Output of a DFT surrogate for real and hypothetical materials (not calculations):

ML-DFT-r2SCAN gives potassium pentavanadate (P31m) an elastic constant (C11) of 125 GPa. ML-DFT-r2SCAN predicts that TiCr3In2Ni13Pd (F-43m) has a rms Fermi velocity of 1.7 ×10⁵ m/s.